Estimated by a model fitted to DFT

compound & method & remark & ideal work of separation [J/m^2] \\
\hline
Ba (110) deposited on SiO$_{2}$ (001) (α-cristobalite structure) & ML-r²SCAN+rVV10 & this method failed a lab check: a work of adhesion's change between two substrates & 2.75 \\
Fm-3m Co2MnSi(110) on P63/mcm Hf5Ge3(10-10) & ML-r²SCAN+rVV10 & - & 4.01 \\
Rh (001) deposited on Sn-terminated SrSnO$_{3}$ (010) (orthorhombic perovskite structure) & ML-r²SCAN+rVV10 & this method failed a lab check: a work of adhesion's change between two substrates & 2.32 \\
P2$_{1}$/m ZrTe$_{3}$ (001)/Pm$\bar{3}$m PrHg (100) interface & ML-r²SCAN+rVV10 & - & 1.85 \\
F$\bar{4}$3m GaP (110)/Pnma CaTiO$_{3}$ (001) interface & ML-r²SCAN+rVV10 & - & 1.2 \\
Pnnm Pd$_{2}$B (110)/P4$_{2}$/mnm MoO$_{2}$ (101) interface & ML-r²SCAN+rVV10 & - & 1.8 \\
P4/mbm Hf$_{3}$Si$_{2}$ (110)/P6$_{3}$/mmc InSe (0001) interface & ML-r²SCAN+rVV10 & this method failed a lab check: work of separation & 2.43 \\
Pmmn TaNi$_{3}$ (001)/Fm$\bar{3}$m Al (111) interface & ML-r²SCAN+rVV10 & - & 4.17 \\
Pm$\bar{3}$m TlCl (110)/I4/mmm Rb$_{2}$HgO$_{2}$ (110) interface & ML-r²SCAN+rVV10 & - & 0.48 \\
Pt$_{3}$Sn (111) deposited on V-terminated V$_{3}$Si (001) (A15 structure) & ML-r²SCAN+rVV10 & this method has passed no lab check, and failed one on pairs that react & 4.1 \\
P$\bar{3}$1c Ti$_{6}$O (10$\bar{1}$0)/Pm$\bar{3}$m SmRh (100) interface & ML-r²SCAN+rVV10 & - & 4.85 \\
Cmmm BiTi$_{8}$O$_{7}$ (010)/P6$_{3}$/m Si$_{3}$N$_{4}$ (10$\bar{1}$0) interface & ML-r²SCAN+rVV10 & this method failed a lab check: work of separation & 2.68 \\
P63/mmc Os(10-11) on P63/mmc La(0001) & ML-r²SCAN+rVV10 & - & 4.02 \\
AgMg (110) deposited on Sr-terminated SrVO$_{3}$ (001) (cubic perovskite structure) & ML-r²SCAN+rVV10 & this method has passed no lab check, and failed one on pairs that react & 0.98 \\
P63/mmc Cd(0001) on Pm-3m VRh3(100) & ML-r²SCAN+rVV10 & - & 3.1 \\
C2/c Cu6Sn5(001) on Pbca ZnAs(100) & ML-r²SCAN+rVV10 & this method failed a lab check: work of separation & 1.17 \\
Fm$\bar{3}$m Ag (100)/Cmc2$_{1}$ BaZnF$_{4}$ (010) interface & ML-r²SCAN+rVV10 & this method failed a lab check: work of separation & 0.46 \\
P6/mmm LaCu$_{2}$ (0001)/C2/m NbTe$_{2}$ (20$\bar{1}$) interface & ML-r²SCAN+rVV10 & - & 1.67 \\
Pm$\bar{3}$n Mo$_{3}$Ga (110)/Pm$\bar{3}$m LaPb$_{3}$ (110) interface & ML-r²SCAN+rVV10 & - & 3.05 \\
Cmcm HfGe2(021) on Cc Ga2Se3(010) & ML-r²SCAN+rVV10 & this method failed a lab check: work of separation & 0.72 \\
Pnma SrCaSi (100)/Fddd Ag$_{2}$SO$_{4}$ (001) interface & ML-r²SCAN+rVV10 & - & 1.7 \\
P6$_{3}$/mmc Zr (0001)/P$\bar{3}$m1 ZrS$_{2}$ (0001) interface & ML-r²SCAN+rVV10 & this method failed a lab check: work of separation & 2.37 \\
Ccce AuSn4(110) on P-3m1 SrMg2Sb2(10-11) & ML-r²SCAN+rVV10 & this method failed a lab check: work of separation & 0.7 \\
I4/mmm NbPd$_{3}$ (001)/Cc Cu$_{2}$SiSe$_{3}$ (010) interface & ML-r²SCAN+rVV10 & this method failed a lab check: work of separation & 2.62 \\
R$\bar{3}$m Ca$_{2}$PI (0001)/R$\bar{3}$ CaPtF$_{6}$ (11$\bar{2}$0) interface & ML-r²SCAN+rVV10 & - & 1.21 \\
P6$_{3}$/mmc Tc (10$\bar{1}$0)/P$\bar{3}$m1 CaMg$_{2}$Sb$_{2}$ (10$\bar{1}$1) interface & ML-r²SCAN+rVV10 & this method failed a lab check: work of separation & 1.74 \\
P$\bar{6}$m2 WN (10$\bar{1}$2)/P$\bar{3}$m1 AgScSe$_{2}$ (10$\bar{1}$2) interface & ML-r²SCAN+rVV10 & this method failed a lab check: work of separation & 2.06 \\
Pm$\bar{3}$m TbMg (111)/P6$_{3}$/mmc Er (0001) interface & ML-r²SCAN+rVV10 & - & 2.09 \\
Im$\bar{3}$m Li (100)/P4/nmm BaHBr (001) interface & ML-r²SCAN+rVV10 & this method failed a lab check: work of separation & 0.24 \\
Fd$\bar{3}$m LuRh$_{2}$ (100)/Fm$\bar{3}$m AgBr (100) interface & ML-r²SCAN+rVV10 & this method failed a lab check: work of separation & 2.01 \\
Fm$\bar{3}$m PrH$_{2}$ (111)/R$\bar{3}$m RbDyO$_{2}$ (10$\bar{1}$4) interface & ML-r²SCAN+rVV10 & this method failed a lab check: work of separation & 0.96 \\
P2$_{1}$/c Ba$_{3}$As$_{14}$ (011)/P3$_{1}$21 BaZnO$_{2}$ (10$\bar{1}$0) interface & ML-r²SCAN+rVV10 & - & 0.63 \\